Surrogate-model predictions for real and hypothetical materials.

With ML-r2SCAN+U, we obtain for Ca₄Mg₃ZnSi₈O₂₄ (#1) a bulk modulus of 117 GPa.
Calculations on MnGa₂Se₃S (#1) with ML-r2SCAN+rVV10 yield a bulk modulus of 42.0 GPa.
Calculations on Ca₃Al₄C₆ (#191) with ML-DFT-r2SCAN yield a bulk modulus of 117 GPa.
Calculations on MoMnTeO6 (P-31c) with ML-r2SCAN+U yield a bulk modulus of 117 GPa.